# Predictions of a model fitted to DFT for known or invented materials (not first-principles results)

[ML-HSE] La15NdO24 (C2), (001) surface, from the bulk band edges (remark: 4f levels left out): CBM depth below vacuum = 0.25 eV
[ML-HSE] strontium titanium oxide SrTi2O5 (C2/m), (100) face, from the bulk band edges: CBM depth below vacuum = 3.68 eV
[ML-r²SCAN] iron tungsten oxide Fe2WO6 (P42/mnm), (211) face, from the bulk band edges: CBM depth below vacuum = 5.70 eV
[ML-HSE] silver indium fluoride AgInF3 (Cmcm), (001) face, from the bulk band edges: CBM depth below vacuum = 4.56 eV